Surrogate-model predictions

At the estimated r2SCAN+rVV10 level, trigonal V6C5 (0001) on rhombohedral BaSnF6 (11-20) (remark: this method failed a lab check: work of separation) shows a work of separation of 1.2 J/m².
According to estimated r2SCAN+rVV10, P63/mmc Mg(10-10) on Fm-3m YB12(110) has a work of separation of 2.52 J/m².
At the estimated r2SCAN+rVV10 level, tetragonal InGaSb2 (100) [zincblende (110)] on hexagonal AgCoO2 (0001) shows a work of separation of 1.56 J/m².
According to estimated r2SCAN+rVV10, trigonal TiTe2 (0001) on CsCl-type VTc (111) has a work of separation of 1.86 J/m².